Estimated by a model fitted to DFT

Crystal	Space group	Case	Method	Remark	Result
zinc sulphide	F-43m	Mo interstitial migration, zinc-blende, charge state 0	ML-HSE06	-	migration barrier 1.12 eV
4H-SiC	P63mc	F on C's site next to Mg on Si's site	ML-predicted HSE06	-	binding energy (positive if they attract) (F_C(+1) + Mg_Si(-1) → F_C–Mg_Si(0)) 3.57 eV
SiGe	F-43m	Ta migration by the interstitial mechanism, ordered zinc-blende, charge -1	ML-r2SCAN	-	migration barrier 2.01 eV
wurtzite gallium nitride	P6₃mc	complex formed by an Al-on-Ga substitution and a Te-on-N substitution (Al_Ga–Te_N)	ML-predicted HSE06	shallow levels aren't counted	transition level above valence band (+2/+1) 0.18 eV